# Approximate values from a learned model for possibly hypothetical materials (not simulated directly)

[ML-r2SCAN+rVV10] orthorhombic Rb2PbBr2Cl4 [Pmc21]: hole mass = 2.12 m_e
[ML-r2SCAN+U+rVV10] monoclinic ScCrCl6 [C2]: hole mass = 3.9 m_e
[ML-r2SCAN+rVV10] triclinic C8H12F2N4Se2 [P-1]: hole mass = 4.8 m_e
[ML-r2SCAN+rVV10] monoclinic H24C13Br2N8 [Pc]: hole mass = 8.6 m_e
[ML-r2SCAN+U] triclinic Ba2Ga7Fe9Co6O40 [P1]: hole mass = 6.3 m_e
[ML-r2SCAN+rVV10] orthorhombic CdAl2SiN4 [Pmn21]: hole mass = 1.46 m_e
[ML-r2SCAN+rVV10] cubic K2Pb2Se3 [I213]: hole mass = 0.47 m_e
[ML-r2SCAN+rVV10] hexagonal Cs2TbInBr6 [P63]: hole mass = 1.44 m_e